Neural-network predictions for possibly hypothetical materials (not calculations):

| crystal | space group | system | method | remark | result |
|---|---|---|---|---|---|
| amorphous Sb38Ge11Se51 | - | - | ML-DFT-r2SCAN | a learned potential made the glass | static relative permittivity 24.1 |
| Ti₄Al₅Si₃ | P2/m | - | ML-DFT-PBEsol | - | resistivity ρ at 300 K 26.3 micro-ohm cm |
| film of I4/mmm WSi₂(101) on 6H SiC(101̄0) | - | - | ML-r²SCAN+rVV10 with HSE06 band edges | this method failed a lab check | barrier height ΦBn 1.44 eV |
| In0.75Al0.25As0.625P0.375/CdSe on InP(110) | - | - | ML-HSE06 with spin–orbit coupling | this method failed a lab check | CBO (second layer − the first layer) -0.37 eV |
| La₂O₂(O₂) | C2/m | - | ML-DFT-r2SCAN | - | static relative permittivity 15.2 |
| Cr₁₀H₁₀N₅O₆V | P1̄ | - | ML-r²SCAN+rVV10 | - | effective mass of a hole (m*h) 10.3 mₑ |
| BaSnO₃/KNbO₃, strained to KNbO₃ (001) | - | - | an ML model of a dielectric-dependent hybrid with spin–orbit coupling | this method failed a lab check | CBO (second layer − the first layer) -0.25 eV |
| Cu₂PoO₄ | I4₁/a | - | ML-r²SCAN+U | - | E_f -0.90 eV/atom |
| Cs₂NiSiSeS₃ | Cm | V_Cs defect | ML-r²SCAN with HSE06 band edges | further charges may be stable | (0/1-) defect level above the top of the valence band 0.97 eV |
| β-(Al₀.₃₇₅Ga₀.₆₂₅)₂O₃/β-(In₀.₁₂₅Ga₀.₈₇₅)₂O₃, strained to β-Al₁.₂₅In₀.₂₅Ga₀.₅O₃ (2̄01) | - | - | an ML model of a dielectric-dependent hybrid with spin–orbit coupling | this method failed a lab check | VBO (first layer − the second layer) -0.29 eV |
| amorphous SiO2/HfO2 with an oxide layer of 75% Li and 25% Te | - | - | ML-DFT-r2SCAN | a learned potential made the glass; this method failed a lab check; the HfO2 is largely crystalline | ΔVT -0.940 V |
| Sr₂LaYAl₂O₈ | P3̄m1 | - | ML-DFT-r2SCAN | - | ε_inf 3.49 |
| SrAgAs | P6₃/mmc | - | ML-DFT-HSE06 | - | predicted Eg 0.44 eV |
| MgPt₂Al | P6₃/mmc | V_Mg[0] defect, Mg-rich chemical potentials | ML-DFT-r2SCAN | - | defect formation energy 2.73 eV |
| F4̄3m CdTe(110) deposited on P2₁3 ZrOS(110) | - | - | ML-r²SCAN+rVV10 with HSE06 band edges | - | VBO (film − the substrate) 1.51 eV |
| Se-Sb-W-In glass (20 at.% Sb, 8 at.% W and 4 at.% In, balance Se) | - | - | ML-DFT-r2SCAN | a learned potential made the glass | static relative permittivity 19.6 |